Machine-learning estimates, not calculations

At the ML-estimated r2SCAN+rVV10 level, NbN (100) (Fm-3m)/Cr (100) (Im-3m) shows an interfacial work of separation of 1.86 J m⁻². At the ML-estimated r2SCAN+rVV10 level, Nb4O5 (201) (P42/nmc)/La (111) (Fm-3m) shows an interfacial work of separation of 2.14 J m⁻². At the ML-estimated r2SCAN+rVV10 level, Pm-3m TmAu(110) on Pmmn Ag3Sn(001) shows an interfacial work of separation of 2.14 J m⁻². According to ML-estimated r2SCAN+rVV10, Co2Si (001) (Pnma)/V (111) (Im-3m) has an interfacial work of separation of 5.63 J m⁻².